Machine-learning estimates, not calculations

1. HfO2 (space group No. 29), Y-for-Hf substitution adjacent to a Re-for-Hf substitution: ML-predicted HSE06 complex binding energy (Re(Hf)[2-] + Y(Hf)[-] → (Re(Hf)-Y(Hf))[3-], positive = bound) -0.14 eV
2. 3C-CSi, N-for-C substitution adjacent to a Bi-for-Si substitution: ML-predicted HSE06 complex binding energy (EF = Ev + Eg/2, positive = bound) -0.6 eV
3. wurtzite AlN (space group No. 186), vacancy on the N sublattice adjacent to an In-for-Al substitution: ML-estimated HSE06 complex binding energy (In(Al)[0] + V(N)[3+] → (In(Al)-V(N))[3+], positive = bound) 0.39 eV
4. HfO4Zr (space group No. 7), Ti-for-Zr substitution adjacent to an Al-for-Hf substitution, an ordered alloy: ML-predicted HSE06 complex binding energy (n-type limit, EF = Ec, positive = bound) -0.14 eV